Estimates, from a fitted model

ML-estimated Young's modulus E [GPa]
thulium scandium aluminum germanide (Tm3Sc5Al3Ge6): 150
vanadium selenide (V2Se) (P4/nmm, #129): 130
Ca3Eu2: 19
Ti3Te2N2O3 (Fm-3m, #225): 110
intermetallic Ta4TlCo3: 210
intermetallic CoCu: 160
sodium tantalum titanium oxide (NaTaTiO5): 140
Mg2GeMo3C3: 230
Fe1.1Cr1.9O4: 170
intermetallic Ir0.1Nb0.9: 170
BaTi(AsO4)2: 100
Ta0.13V0.87N: 400
HfZr4CN4: 400
LuFe6Ga0.22Mg5.78: 110
Ge2Fe0.67Co0.33: 190
Cr4Al12Cd5Dy5Si6: 160